A fitted model's guesses for possibly hypothetical materials

ML-r2SCAN+U run on triclinic Ni2GeRe2TeO14 (space group P-1, triclinic) (remark: without LO-TO splitting) finished: highest Γ-point phonon frequency = 971 cm-1
ML-r2SCAN+U run on LiGa4VO8 (space group C2/m) (remark: without LO-TO splitting) finished: highest Γ-point phonon frequency = 759 cm-1
ML-r2SCAN+U run on tetragonal VNiMn2O5 (space group P4/mmm, tetragonal) (remark: without LO-TO splitting) finished: highest Γ-point phonon frequency = 687 cm-1
ML-r2SCAN+rVV10 run on monoclinic Bi2Ga4O8(O2) (space group P2_1/c, monoclinic) (remark: without LO-TO splitting) finished: highest Γ-point phonon frequency = 731 cm-1
ML-r2SCAN+U run on cubic BeMn2F6 (space group Pm-3n, cubic) (remark: without LO-TO splitting) finished: highest Γ-point phonon frequency = 744 cm-1
ML-B3LYP run on monoclinic AlCrW2O8 (space group Cm, monoclinic) (remark: without LO-TO splitting) finished: highest Γ-point phonon frequency = 880 cm-1
ML-r²SCAN run on tetragonal AcAg2YO2Se2 (space group P4mm, tetragonal) (remark: without LO-TO splitting) finished: highest Γ-point phonon frequency = 469 cm-1
ML-r²SCAN run on tetragonal YBO4 (space group I4/mmm, tetragonal) (remark: without LO-TO splitting) finished: highest Γ-point phonon frequency = 1368 cm-1
ML-r2SCANh run on orthorhombic La2CdO4 (space group Pnma, orthorhombic) (remark: without LO-TO splitting) finished: highest Γ-point phonon frequency = 610 cm-1
ML-r²SCAN run on rhombohedral BiAu3F12 (space group R-3c, rhombohedral) (remark: without LO-TO splitting) finished: highest Γ-point phonon frequency = 617 cm-1
ML-r2SCANh run on chalcopyrite AgGaTe2 (remark: without LO-TO splitting) finished: highest Γ-point phonon frequency = 204 cm-1
ML-r2SCANh run on SrHgSe2 (space group Pmn21) (remark: without LO-TO splitting) finished: highest Γ-point phonon frequency = 205 cm-1
ML-r2SCAN+rVV10 run on K2SnZrS4 (space group C2/c) (remark: without LO-TO splitting) finished: highest Γ-point phonon frequency = 321 cm-1
ML-r2SCANh run on monoclinic Ag2HgSiTeSe3 (space group Cm, monoclinic) (remark: without LO-TO splitting) finished: highest Γ-point phonon frequency = 418 cm-1
ML-r2SCANh run on orthorhombic Ba2Nb2O7 (space group Cmcm, orthorhombic) (remark: without LO-TO splitting) finished: highest Γ-point phonon frequency = 868 cm-1
ML-r²SCAN run on Ni4Ga3Al (space group P4/mmm) (remark: without LO-TO splitting) finished: highest Γ-point phonon frequency = 308 cm-1